Machine-learning estimates, not calculations

| compound | space group | case | method | result |
|---|---|---|---|---|
| zinc-blende CdTe | F-43m | interstitial C next to interstitial K | ML-HSE06 hybrid DFT | pair binding energy (positive = bound) for C_{i} (q = +2) + K_{i} (q = +1) ⇌ (C_{i}-K_{i}) (q = +3) -0.38 eV |
| ordered Hf0.5Zr0.5O2 | Pc | Cu-on-Zr substitution complexed with a W-on-Hf substitution (Cu_{Zr}–W_{Hf}), an ordered alloy | ML-estimated HSE06 hybrid DFT | pair binding energy (positive = bound) for Cu_{Zr} (q = -3) + W_{Hf} (q = 0) ⇌ (Cu_{Zr}-W_{Hf}) (q = -3) 0.26 eV |